(113)-oriented Ni14Sr5B10 surface [#69]
functional: ML-DFT-r2SCAN
γ_surf: 1.41 J/m²

In0.4375Al0.5625As0.75Sb0.25/In0.375Al0.625As on InP(001)
functional: ML-HSE06 + SOC
remark: this method failed a lab check
band offset VBM(first layer) − VBM(second layer): 0.35 eV

Ni2Ga3 on a cadmium sulfide (0001) substrate
functional: ML-r2SCAN with HSE06 band edges
remark: this method failed a lab check
n-type SBH: 0.23 eV

film of gallium phosphide (111)B on yttrium scandate (110)
functional: ML-r2SCAN+rVV10 with HSE06 band edges
band offset VBM(film) − VBM(substrate): 2.69 eV

AcCaBa3IO6 [#63]
functional: ML-DFT-r2SCAN
conduction-band effective mass: 0.68 m_0

WFe2Bi2P6O24 [#148]
functional: ML-DFT-HSE06
electronic dielectric constant: 3.45

amorphous Y0.29Si0.28Al0.24La0.19O1.64
functional: ML-r2SCAN with HSE06's shift
remark: a learned potential made the glass; this method failed a lab check
estimated Tauc gap: 6.13 eV

magnesium carbonate [#161], magnesium vacancy diffusion, ion charge: 2, path: the easiest
functional: ML-r2SCAN on a learned potential's paths
diffusion barrier: 1.83 eV